Surrogate-model predictions

compound; space group; case; theory; remark; result
wurtzite AlN; -; Ni–Li complex (Ni_{i}–Li_{Al}); surrogate HSE06; -; binding energy of the complex (Li_{Al}²⁻ + Ni_{i}⁰ -> (Li_{Al}-Ni_{i})²⁻, positive = bound) 0.7 eV
c-Si; -; Cl–Nb complex (Cl_{i}–Nb_{Si}); estimated HSE06; -; binding energy of the complex (Nb_{Si}⁰ + Cl_{i}⁰ -> (Nb_{Si}-Cl_{i})⁰, positive = bound) 0.98 eV
zincite (ZnO); -; Cl–Lu complex (Cl_{i}–Lu_{Zn}); estimated HSE06; -; binding energy of the complex (Lu_{Zn}¹⁺ + Cl_{i}¹⁺ -> (Lu_{Zn}-Cl_{i})²⁺, positive = bound) -0.38 eV
θ-Al2O3; C2/m, monoclinic; Cr interstitial migration, +1 charge state; estimated r2SCAN; -; migration barrier 0.4 eV
cuprite Cu2O; Pn-3m, cubic; Zn interstitial migration, +2 charge state; estimated r2SCAN; -; migration barrier 0.22 eV
cubic AlAs; -; S–Cu complex (S_{As}–Cu_{Al}); surrogate HSE06; -; binding energy of the complex (Cu_{Al}¹⁻ + S_{As}¹⁺ -> (Cu_{Al}-S_{As})⁰, positive = bound) 0.8 eV
beta-Si3N4; -; Cr–B complex (Cr_{i}–B_{Si}); ML-estimated HSE06; -; binding energy of the complex (EF = Ev + Eg/2, positive = bound) 1.43 eV
BN; F-43m, cubic; O–F complex (O_{i}–F_{i}); ML-predicted HSE06; shallow levels aren't counted; charge-state transition level (3-/1-) referenced to the VBM 5.09 eV